Estimates, from a fitted model

ML-estimated band gap [eV]:
Eu4Si1.96Sn0.04Se3O7 = 2.0
GaSbS3 = 2.1
LiGaCr2O8 = 2.3
Nb0.8Mo0.2O2 = 0.60
Mg0.8Mn0.2PSe3 = 2.3
NdAgSe2 = 1.6
MoS0.29Se1.71 = 1.6
In2.0433Pb0.0417Se3 = 1.7
KSbP6O16 = 5.1
SrSe2 = 1.8
K2Hg6S7 = 1.7
C2/c Ga2GeO4(OH)2 = 4.9
Mo0.8Fe0.2S2 = 1.1
Yb2ZnSe4 = 1.8
As3NaHf2O6 = 2.4
SnTeO = 0.9
BeCu2SnSe4 = 1.2
Sb0.04Bi1.96Se3 = 0.39
Mg0.3Mn0.7TiN2 = 1.2
W6BS16 = 1.4
AgBi(AsS3)2 = 1.4
ScLi0.75Pd2.25S4 = 1.2
CsAs4IO9 = 3.2
PbSbN2Cl = 1.9
Cs0.05Rb0.95Gd2Ag3Te5 = 1.2
Ag2PdSe10 = 1.1
P-3m1 Hf0.99Cu0.01S2 = 2.0
Cs2CuBr2Cl2 = 1.9
FeH6CN3Cl0.5F3.5 = 3.4
InSnBiS4 = 1.2
hafnium pyroarsenate = 5.2
Cs2Zn3Te4 = 2.7